## NaCl(100) [Fm-3m] deposited on SnO2(100) [P4_2/mnm]
ML-r2SCAN+rVV10 with HSE06 band edges results
VBO (film relative to the substrate): 0.5 eV

## Na5Ti2Si2O9(AsO4) in P-1
ML-r2SCAN results
B0: 85 GPa

## TaMo10 in P4/ncc
ML-r2SCAN results
ħω_p: 7.0 eV

## SrHfO3/LaLu0.5Sc0.5O3 heterostructure, coherently strained to (001)-oriented LaScO3
an ML model of a dielectric-dependent hybrid+SOC results
remark: this method failed a lab check
CBO (second layer relative to the first layer): 0.7 eV